Surrogate-model predictions

monoclinic hafnium oxide (P2_1/c, no. 14), defect pair of hafnium-site lanthanum and interstitial nitrogen
functional: surrogate DFT-HSE06
binding energy (positive if they attract) (Fermi level at mid-gap): 0.18 eV

4H-silicon carbide, defect pair of carbon-site fluorine and silicon-site antimony
functional: ML-DFT-HSE06
binding energy (positive if they attract) (between neutral defects): 2.47 eV